Q: What does ML-r2SCAN+rVV10 give for Pnma Co2Si(101) on P63/mmc Al5C3N(0001) (remark: this method failed a lab check)?
A: The work of separation is 2.0 J/m².

Q: What does ML-r2SCAN+rVV10 give for Ca<sub>3</sub>BN<sub>3</sub> (100) deposited on SnSe (010) [Cmcm] (remark: this method failed a lab check)?
A: The work of separation is 1.0 J/m².

Task: estimate the ML-r2SCAN+rVV10 result for GaSb (110) deposited on CdZnTe<sub>2</sub> (100) [zincblende (110)] (remark: this method failed a lab check).
Answer: work of separation 1.0 J/m²

Task: estimate the ML-r2SCAN+rVV10 result for Ta (111) deposited on TaAs (001), lattice match 2 (remark: this method failed a lab check).
Answer: work of separation 4.9 J/m²

Task: estimate the ML-r2SCAN+rVV10 result for ThO<sub>2</sub> (110) deposited on Mg<sub>3</sub>P<sub>2</sub> (110) (remark: this method failed a lab check).
Answer: work of separation 1.7 J/m²

Task: estimate the ML-r2SCAN+rVV10 result for MgO (100) deposited on TiSi (001) (remark: this method failed a lab check).
Answer: work of separation 1.0 J/m²

Task: estimate the ML-r2SCAN+rVV10 result for rhombohedral CuAlO<sub>2</sub> (01-12) deposited on Y<sub>5</sub>Ge<sub>3</sub> (0001) (remark: this method failed a lab check).
Answer: work of separation 1.7 J/m²

Q: What does ML-r2SCAN+rVV10 give for GaSb (110) deposited on As (0001) (remark: this method failed a lab check)?
A: The work of separation is 0.3 J/m².

Task: estimate the ML-r2SCAN+rVV10 result for BaHfN<sub>2</sub> (001) deposited on tetragonal PbTiO<sub>3</sub> (210), lattice match 3 (remark: this method failed a lab check).
Answer: work of separation 1.9 J/m²

Task: estimate the ML-r2SCAN+rVV10 result for TiN (100) deposited on NaCl (110) (remark: this method failed a lab check).
Answer: work of separation 0.4 J/m²

Task: estimate the ML-r2SCAN+rVV10 result for NiSi<sub>3</sub>P<sub>4</sub> (102) deposited on ZnGa<sub>2</sub>S<sub>4</sub> (100) (remark: this method failed a lab check).
Answer: work of separation 0.8 J/m²

Task: estimate the ML-r2SCAN+rVV10 result for Cmcm Zr3AlN(010) on P212121 BaSiO3(001) (remark: this method failed a lab check).
Answer: work of separation 1.1 J/m²